Provenance: each value below was estimated by a machine-learned model emulating the named method, and none was calculated or measured. Some random noise has been added.

If estimated r2SCAN+rVV10 is used for aluminium diboride-type YB2(10-11) covered first with sulfur at 12.7 atoms per nm² and then with RuAl(110) (remark: this method has passed no lab check, and failed one on pairs that react), the resulting separation energy per unit area (after relaxation, impurity kept on the side that minimizes the energy) is 2.1 J/m^2.
For the segregation energy (negative when the best interface site is more stable than a site inside the semiconductor) for an interstitial titanium atom at the Si(110) face beneath a layer of Au2Ga (remark: an idealized interface), the estimated r²SCAN value is -1.5 eV.
The estimated r²SCAN value of the interface segregation energy (referenced to the dopant inside the semiconductor, negative if the best interface site attracts it) for the Ag_i defect where NiB (relaxed from COD 9008947) meets Si(001) (remark: an idealized interface) is -1.8 eV.
The binding energy (positive if they attract) (between neutral defects) for a vacant O site complexed with an interstitial C atom in tetragonal tin(II) oxide, according to estimated HSE06, is about 1.2 eV.
For the interface between NiAl(110) and rock salt-type ZrC(001) containing phosphorus at 0.33 monolayer coverage (remark: not checked against measurements), the estimated r²SCAN work of adhesion (energy per area to part the interface into relaxed surfaces, leaving the impurity where the energy is lower) is about 1.3 J/m^2.
Next is the Zr_i defect at the interface between Cr3Si and Si(001) (remark: an idealized interface), where estimated r²SCAN puts the segregation energy (negative when the best interface site is more stable than a site inside the semiconductor) at -2.56 eV.
The relaxed work of adhesion obtained with estimated r2SCAN+rVV10 for Cd(0001)/ZrO2(101) (tetragonal zirconia type) with 4.4 atoms of manganese per square nanometre between film and substrate (remark: this method failed a lab check: a work of adhesion's change between two substrates) is about 1.00 J/m^2.
The estimated HSE06 pair binding energy (energy cost of separating the pair) for neutral pair from neutral constituents for the Zn_i–Y_Si center in diamond cubic elemental silicon (Fd-3m, #227) is 2.77 eV.
Result for substitutional nitrogen located at the Ge(111)/ZrSi (FeB type) boundary (remark: an idealized interface), estimated r²SCAN level, segregation energy per dopant atom: -3.9 eV.
The estimated HSE06 result for the complex binding energy (isolated defects minus complex) for neutral pair from neutral constituents of interstitial Ru paired with interstitial W in tetragonal GeO2 is about -0.37 eV.
Turning to silver substituting for gallium adjacent to boron in an interstitial position (Ag$_{Ga}$–B$_{i}$) in zinc-blende GaSb (F$\bar{4}$3m), the estimated HSE06 binding energy (positive if they attract) (between neutral defects) amounts to 2.0 eV.
This section concerns FeB-type TiSi(210) coated with Ca(111), with fluorine at an areal density of 12.4 nm^-2 at the boundary (remark: not checked against measurements), whose relaxed separation work (lower of the values for leaving the impurity on the film or on the substrate) in estimated r²SCAN is 1.2 J/m^2.
In estimated HSE06, the interstitial-to-cluster binding energy associated with the sulfur interstitial trapped by a vacancy decorated with three In on adjacent substitutional sites in germanium (remark: all defects neutral) is about 3.6 eV.
What does estimated HSE06 give for the binding energy for neutral pair from neutral constituents (> 0 is attractive) of the Ba_Si-P_Si associate in Si? about 1.94 eV.
At the estimated r²SCAN level, the segregation energy (negative when the best interface site is more stable than a site inside the semiconductor) for interstitial ruthenium at the boundary between Si(111) and a film of Nb3Ge (remark: an idealized interface) is about -3.04 eV.
Property: pairing energy (neutral defects, positive = bound); system: the complex formed by the lithium interstitial and oxygen at a substitutional site in C (carbon) (#227); estimated HSE06 value: about 3.4 eV.
